# A fitted model's guesses for possibly hypothetical materials (not first-principles results)

Calculations on W3S2 (I4/mmm) with ML-r²SCAN+rVV10 yield a cohesive energy including spin-orbit coupling of 6.3 eV/atom.
With ML-r²SCAN, we obtain for the Ba-Ti-Pt compound Ba₅TiPt₄ (#12) a cohesive energy including spin-orbit coupling of 4.2 eV/atom.
With ML-r²SCAN, we obtain for Pt3Si (P-6m2) a cohesive energy including spin-orbit coupling of 5.5 eV/atom.
With ML-r²SCAN+rVV10, we obtain for barium lanthanum palladium sulfide (BaLaPdS₃) (#63) a cohesive energy including spin-orbit coupling of 5.2 eV/atom.